Task: estimate the ML-r2SCAN+rVV10 result for La5Y4S in Immm.
Answer: cohesive energy 4.5 eV atom⁻¹

Q: What does ML-r2SCAN meta-GGA give for orthorhombic BaLuHO₂ in P2₁2₁2₁, orthorhombic?
A: The cohesive energy is 5.6 eV atom⁻¹.

Q: What does ML-r2SCAN meta-GGA give for Pd4ZnIn3 in P4/mmm?
A: The cohesive energy is 3.7 eV atom⁻¹.

Q: What does ML-r2SCAN+rVV10 give for monoclinic SrSnP₂ in C2/c, monoclinic?
A: The cohesive energy is 3.8 eV atom⁻¹.

Task: estimate the ML-r2SCAN+rVV10 result for La2SnGe3Se3 in P4/nmm.
Answer: cohesive energy 4.7 eV atom⁻¹

Task: estimate the ML-r2SCAN meta-GGA result for monoclinic PtSn₇W₈O₃₂ in C2, monoclinic.
Answer: cohesive energy 5.8 eV atom⁻¹

Q: What does ML-r2SCAN meta-GGA give for Pd2Tl3 in Fdd2?
A: The cohesive energy is 3.0 eV atom⁻¹.

Task: estimate the ML-r2SCAN meta-GGA result for orthorhombic Ca₃Pd₄In₄ in Immm, orthorhombic.
Answer: cohesive energy 3.6 eV atom⁻¹

Task: estimate the ML-r2SCAN+rVV10 result for rhombohedral HfGa₃NiTe₃ in R3m, rhombohedral.
Answer: cohesive energy 4.0 eV atom⁻¹

Q: What does ML-r2SCAN+rVV10 give for Cu2MnHfS4 in R-3m?
A: The cohesive energy is 4.9 eV atom⁻¹.

Q: What does ML-r2SCAN meta-GGA give for rhombohedral Cu₃Ga₇B₂ in R3̄m, rhombohedral?
A: The cohesive energy is 3.6 eV atom⁻¹.

Task: estimate the ML-r2SCAN meta-GGA result for Hf6Zn15Ir5Ru10 in Pmmm.
Answer: cohesive energy 4.8 eV atom⁻¹